A machine-learned model estimated all of the following values to approximate the stated functional; they are not calculations or measurements. Some random noise has been added.

ML-predicted HSE06 puts the pair binding strength (energy by which the neutral pair lies below its separate neutral constituents) for an extra Ta atom between lattice sites directly beside one Ga atom in place of a host Ge atom in Ge (Fd-3m) at 1.4 eV.
As for Sb substituting for Si at the boundary between Si(110) and a film of Mg (hcp) (remark: an idealized interface), the interfacial dopant segregation energy with ML-predicted r2SCAN comes out at about -1.34 eV.
[ML-predicted r2SCAN] The relaxed separation work (lower of the values for leaving the impurity on the film or on the substrate) for an interface holding 3.1e14 atoms/cm² of O between Sn(100) and β-gallia-type Al2O3(100) (remark: not checked against measurements) is 0.3 J/m².
The pair binding energy obtained with ML-predicted HSE06 for interstitial Mn and substitutional Cu on the Si site side by side in SiGe (remark: all defects neutral) is about 2.1 eV.
The ML-predicted HSE06 functional places the defect-defect binding energy for a pair of adjacent defects in silicon comprising an extra Na atom between lattice sites and Mg on the Si sublattice (remark: all defects neutral) at about 2.0 eV.
ML-predicted HSE06 puts the defect-pair binding energy (all species neutral, positive for attraction) for Cr at an interstitial site and the Co_i defect in adjacent positions in the Si2N2O lattice at 2.51 eV.
As for a pair of adjacent defects in SiC (P63mc) comprising one Zn atom in an interstitial position and the B interstitial, the neutral binding energy (referenced to the two isolated neutral defects, positive if pairing is favoured) with ML-predicted HSE06 comes out at 1.1 eV.
For the N4V complex in Si (Fd-3m) with the C interstitial attached, the ML-predicted HSE06 neutral-interstitial binding energy is 1.8 eV.
According to ML-predicted HSE06, the binding energy of the added interstitial for the defect in silicon made by adding the Nb_i defect to the vacancy-centred Be3V cluster (remark: all defects neutral) equals 2.11 eV.
In ML-predicted HSE06, the total association energy (energy released when the vacancy and all dopants come together, all species neutral) associated with a vacancy whose nearest neighbours include two Sn and one N in germanium is 2.7 eV.
When C occupying one Se site paired with one As atom in place of a host Se atom at nearest-neighbour distance in bulk 2H-WSe2 is treated with ML-predicted HSE06, the neutral-pair binding energy is 0.51 eV.
Modelling Nb at an interstitial site sitting between the NiSi2 film and the Ge(110) surface (remark: an idealized interface) with ML-predicted r2SCAN, one finds that the interface segregation energy (lowest-energy interface site minus semiconductor bulk site) is about -4.1 eV.
Note on the 1NN complex of the Zn interstitial with As substituting for O in anatase TiO2: pair dissociation energy (energy needed to split the neutral pair into isolated neutral defects) with ML-predicted HSE06 is 2.32 eV.
In this work, the work of separation (relaxed, with the impurity staying on whichever surface gives the lower energy) for Al(111) deposited over H at a coverage of 3/4 ML on Zr-ended ZrB2(0001) (aluminium diboride structure) (remark: this method has passed no lab check, and failed one on pairs that react) at the ML-predicted r2SCAN+rVV10 level is about 1.72 J/m².
Next is zircon, ZrSiO4 containing the N-on-O substitution and In substituting for Zr as nearest neighbours, where ML-predicted HSE06 puts the pair stabilization energy (energy saved by combining two neutral defects into a neutral complex) at 0.4 eV.
